Rough figures, taken from calculations and perturbed at random

zinc-blende GaP (space group F-43m), O on P's site next to O on P's site
functional: approximate HSE06
remark: the host may rearrange around O_P–O_P(0)
transition level above valence band (+2/0): 0.81 eV

monoclinic ZrO2, Si_Zr-O_i pair
functional: approximate HSE06
remark: the host may rearrange around Si_Zr–O_i(+2)
transition level above valence band (+2/+1): 0.67 eV

C (space group Fd-3m), nearest-neighbour pair of a single Al atom replacing C and Al on the C sublattice
functional: approximate HSE06
-1/-2 level relative to the VBM: 4.37 eV

4H-SiC (space group P63mc), P_Si-S_C pair
functional: approximate HSE06
(+2/+1) level measured from the valence band maximum: 1.23 eV